Estimated by a model fitted to DFT

Task: estimate the ML-predicted r2SCAN+rVV10 result for a film of nickel carbide (01-12) (R-3c) on SrCaGe(100) (Pnma) (remark: this method failed a lab check: work of separation).
Answer: interface separation energy 2.26 J m⁻²

Task: estimate the ML-predicted r2SCAN+rVV10 result for Pa-3 ZnSe2(100) on Fm-3m CaS(100).
Answer: interface separation energy 0.37 J m⁻²

Task: estimate the ML-predicted r2SCAN+rVV10 result for a film of Co2MnGe(100) (Fm-3m) on magnesium oxide (100) (Fm-3m) (remark: this method failed a lab check: work of separation).
Answer: interface separation energy 1.95 J m⁻²

Q: What does ML-predicted r2SCAN+rVV10 give for a film of vanadium diboride (10-11) (P6/mmm) on nickel chloride (0001) (R-3m) (remark: this method failed a lab check: work of separation)?
A: The interface separation energy is 0.36 J m⁻².

Task: estimate the ML-predicted r2SCAN+rVV10 result for a film of RbLaO2(0001) (R-3m) on indium vanadate (010) (Cmcm).
Answer: interface separation energy 0.59 J m⁻²

Q: What does ML-predicted r2SCAN+rVV10 give for Im-3m Cr(110) on P-3m1 CaO2H2(0001) (remark: this method failed a lab check: work of separation)?
A: The interface separation energy is 0.47 J m⁻².

Q: What does ML-predicted r2SCAN+rVV10 give for a film of cobalt(10-10) (P63/mmc) on KErTe2(11-20) (R-3m) (remark: this method failed a lab check: work of separation)?
A: The interface separation energy is 1.45 J m⁻².

Q: What does ML-predicted r2SCAN+rVV10 give for P63/mmc Ta2AlC(0001) on I4/mmm K2HgO2(001) (remark: this method failed a lab check: work of separation)?
A: The interface separation energy is 0.71 J m⁻².

Q: What does ML-predicted r2SCAN+rVV10 give for a film of Nb2Se(100) (C2/m) on scandium fluoride (110) (Pm-3m) (remark: this method failed a lab check: work of separation)?
A: The interface separation energy is 0.6 J m⁻².

Q: What does ML-predicted r2SCAN+rVV10 give for a film of ThNi2(10-11) (P6/mmm) on rubidium telluride (111) (Fm-3m) (remark: this method failed a lab check: work of separation)?
A: The interface separation energy is 0.54 J m⁻².

Q: What does ML-predicted r2SCAN+rVV10 give for Zr(0001) on Nb2O5(111) (B-type pentoxide structure) (remark: this method failed a lab check: a work of adhesion's change between two substrates)?
A: The work of interfacial separation per unit area is 3.62 J m⁻².

Q: What does ML-predicted r2SCAN+rVV10 give for a film of YMg(100) (Pm-3m) on terbium nitride (100) (Fm-3m) (remark: this method failed a lab check: work of separation)?
A: The interface separation energy is 2.13 J m⁻².

Task: estimate the ML-predicted r2SCAN+rVV10 result for a film of aluminum(111) (Fm-3m) on barium dititanate (001) (C2) (remark: this method failed a lab check: work of separation).
Answer: interface separation energy 0.28 J m⁻²

Task: estimate the ML-predicted r2SCAN+rVV10 result for a film of PtSn2(111) (Fm-3m) on scandium dodecaboride (111) (Fm-3m).
Answer: interface separation energy 1.8 J m⁻²

Q: What does ML-predicted r2SCAN+rVV10 give for a film of niobium arsenide (001) (I41md) on ruthenium(10-11) (P63/mmc)?
A: The interface separation energy is 5.56 J m⁻².

Task: estimate the ML-predicted r2SCAN+rVV10 result for AgMg(110) on a lithium metasilicate (100) substrate (remark: this method failed a lab check: a work of adhesion's change between two substrates).
Answer: work of interfacial separation per unit area 0.45 J m⁻²

Task: estimate the ML-predicted r2SCAN+rVV10 result for Fm-3m PtIn2(111) on P63/mmc Ti2AlN(0001).
Answer: interface separation energy 3.13 J m⁻²

Task: estimate the ML-predicted r2SCAN+rVV10 result for a film of arsenic trisulfide (010) (P21/c) on rubidium oxide (111) (Fm-3m).
Answer: interface separation energy 0.42 J m⁻²

Task: estimate the ML-predicted r2SCAN+rVV10 result for a film of Ti2GaN(0001) (P63/mmc) on silica(10-10) (P3221) (remark: this method failed a lab check: work of separation).
Answer: interface separation energy 3.83 J m⁻²

Q: What does ML-predicted r2SCAN+rVV10 give for a film of tungsten diselenide (0001) (P63/mmc) on sodium chloride (110) (Fm-3m)?
A: The interface separation energy is 0.24 J m⁻².

Task: estimate the ML-predicted r2SCAN+rVV10 result for P-3m1 Sc2C(01-11) on Pnma TcP3(100) (remark: this method failed a lab check: work of separation).
Answer: interface separation energy 2.44 J m⁻²

Task: estimate the ML-predicted r2SCAN+rVV10 result for a film of neodymium antimonide (100) (Fm-3m) on tungsten disulfide (0001) (P63/mmc) (remark: this method failed a lab check: work of separation).
Answer: interface separation energy 0.36 J m⁻²

Q: What does ML-predicted r2SCAN+rVV10 give for gold(001) on an yttrium orthosilicate (001) substrate (remark: this method failed a lab check: a work of adhesion's change between two substrates)?
A: The work of interfacial separation per unit area is 0.9 J m⁻².

Q: What does ML-predicted r2SCAN+rVV10 give for Fd-3m YIr2(110) on Pbca HfO2(010) (remark: this method failed a lab check: work of separation)?
A: The interface separation energy is 1.87 J m⁻².